| Compound | Functional | Remark | Electron barrier height [eV] |
|---|---|---|---|
| amorphous Hf$_{0.9}$La$_{0.1}$O$_{1.42}$N$_{0.35}$/GaN interface | ML-r2SCAN with hybrid band edges | a learned potential made the glass; this method failed a lab check | 1.4 |
| amorphous ZnSrO$_{2}$/GaN interface | ML-r2SCAN with hybrid band edges | a learned potential made the glass; this method failed a lab check | 0.5 |
| amorphous Zr0.8Sr0.2O1.1N0.47 on monolayer WSe2 | ML-r2SCAN with hybrid band edges | a learned potential made the glass; this method failed a lab check | 1.8 |
| amorphous Sn0.9Ba0.1O1.9 on GaN | ML-r2SCAN with hybrid band edges | a learned potential made the glass; this method failed a lab check | -1.0 |
| amorphous Ge$_{0.6}$Dy$_{0.4}$O$_{1.54}$N$_{0.17}$/GaN interface | ML-r2SCAN with hybrid band edges | a learned potential made the glass; this method failed a lab check; 4f levels left out | 1.2 |
| amorphous Al$_{0.9}$Ti$_{0.1}$O$_{1.55}$/Ge interface | ML-r2SCAN with hybrid band edges | a learned potential made the glass; this method failed a lab check | 2.4 |
| amorphous Tb$_{0.8}$Tm$_{0.2}$O$_{1.09}$N$_{0.27}$/GaN interface | ML-r2SCAN with hybrid band edges | a learned potential made the glass; this method failed a lab check; 4f levels left out | 1.0 |
| amorphous La$_{0.6}$Zr$_{0.4}$O$_{1.46}$N$_{0.16}$/4H-SiC interface | ML-r2SCAN with hybrid band edges | a learned potential made the glass; this method failed a lab check | 0.2 |
| amorphous Dy$_{0.8}$Si$_{0.2}$O$_{0.97}$N$_{0.42}$/4H-SiC interface | ML-r2SCAN with hybrid band edges | a learned potential made the glass; this method failed a lab check; 4f levels left out | 0.3 |
| amorphous Be$_{0.7}$Hf$_{0.3}$O$_{1.3}$/GaN interface | ML-r2SCAN with hybrid band edges | a learned potential made the glass; this method failed a lab check | 2.5 |
| amorphous Al$_{0.6}$B$_{0.4}$O$_{1.5}$/4H-SiC interface | ML-r2SCAN with hybrid band edges | a learned potential made the glass; this method failed a lab check | 1.7 |
| amorphous Si$_{0.8}$Ga$_{0.2}$O$_{1.63}$N$_{0.18}$/4H-SiC interface | ML-r2SCAN with hybrid band edges | a learned potential made the glass; this method failed a lab check | 1.8 |
| amorphous Al2Si2O7 on SiGe | ML-r2SCAN with hybrid band edges, after melting in r2SCAN | this method failed a lab check | 3.0 |
| amorphous Pr$_{0.8}$Hf$_{0.2}$O$_{1.6}$/1L-WSe$_{2}$ interface | ML-r2SCAN with hybrid band edges | a learned potential made the glass; this method failed a lab check; 4f levels left out | 2.9 |
| amorphous Si0.5Be0.5O1.09N0.27 on Si | ML-r2SCAN with hybrid band edges | a learned potential made the glass; this method failed a lab check | 2.4 |
| amorphous Ge1O1.71N0.19 on monolayer WS2 | ML-r2SCAN with hybrid band edges | a learned potential made the glass; this method failed a lab check | 0.2 |
| amorphous Sc2O3 on InGaP2 | ML-r2SCAN with hybrid band edges | a learned potential made the glass; this method failed a lab check | 1.9 |
| amorphous InSmO$_{3}$/GaN interface | ML-r2SCAN with hybrid band edges | a learned potential made the glass; this method failed a lab check; 4f levels left out | -0.5 |
| amorphous Zr$_{0.6}$Si$_{0.4}$O$_{1.22}$N$_{0.52}$/Ge interface | ML-r2SCAN with hybrid band edges | a learned potential made the glass; this method failed a lab check | 2.0 |
| amorphous Al$_{0.6}$Mg$_{0.4}$O$_{1.3}$/4H-SiC interface | ML-r2SCAN with hybrid band edges | a learned potential made the glass; this method failed a lab check | 0.7 |
| amorphous Nd$_{0.8}$Ta$_{0.2}$O$_{1.7}$/Ga$_{2}$AsP interface | ML-r2SCAN with hybrid band edges | a learned potential made the glass; this method failed a lab check; 4f levels left out | 1.5 |
| amorphous Sc$_{0.8}$Ge$_{0.2}$O$_{1.6}$/GaN interface | ML-r2SCAN with hybrid band edges | a learned potential made the glass; this method failed a lab check | 1.8 |
| amorphous Si$_{0.8}$Sr$_{0.2}$O$_{1.31}$N$_{0.33}$/4H-SiC interface | ML-r2SCAN with hybrid band edges | a learned potential made the glass; this method failed a lab check | 2.2 |
| amorphous Sc$_{0.7}$Zr$_{0.3}$ON$_{0.43}$/GaSb interface | ML-r2SCAN with hybrid band edges | a learned potential made the glass; this method failed a lab check | 1.6 |
| amorphous Ba$_{0.7}$Al$_{0.3}$O$_{1.15}$/GaN interface | ML-r2SCAN with hybrid band edges | a learned potential made the glass; this method failed a lab check | 1.4 |
| amorphous Zr$_{0.6}$Nb$_{0.4}$O$_{2.2}$/4H-SiC interface | ML-r2SCAN with hybrid band edges | a learned potential made the glass; this method failed a lab check | -0.1 |
| amorphous In$_{0.7}$Er$_{0.3}$O$_{0.91}$N$_{0.39}$/GaN interface | ML-r2SCAN with hybrid band edges | a learned potential made the glass; this method failed a lab check; 4f levels left out | -1.2 |
| amorphous ScTaO$_{4}$/SiGe interface | ML-r2SCAN with hybrid band edges | a learned potential made the glass; this method failed a lab check | 1.4 |
| amorphous Mg$_{0.6}$Nb$_{0.4}$O$_{1.16}$N$_{0.29}$/Ga$_{2}$AsSb interface | ML-r2SCAN with hybrid band edges | a learned potential made the glass; this method failed a lab check | 1.5 |
| amorphous Y0.7Si0.3O1.65 on SiGe | ML-r2SCAN with hybrid band edges | a learned potential made the glass; this method failed a lab check | 2.4 |
| amorphous Ti$_{0.6}$Pr$_{0.4}$O$_{1.8}$/1L-WSe$_{2}$ interface | ML-r2SCAN with hybrid band edges | a learned potential made the glass; this method failed a lab check; 4f levels left out | 1.3 |
| amorphous Ba$_{0.7}$Al$_{0.3}$O$_{1.15}$/1L-WS$_{2}$ interface | ML-r2SCAN with hybrid band edges | a learned potential made the glass; this method failed a lab check | 3.1 |